Learned estimates of DFT results for materials that may not exist.

Compound; Space group; Functional; Remark; Result
a-SiAlTiOxNy (Si:Al:Ti = 68:26:6, O:N = 73:27); -; ML-r2SCAN meta-GGA; a learned potential made the glass; predicted band gap (tail states included) 2.34 eV
La4Re3(10-10) slab; P63/mmc, hexagonal; ML-r2SCAN meta-GGA; -; vacuum work function 2.49 eV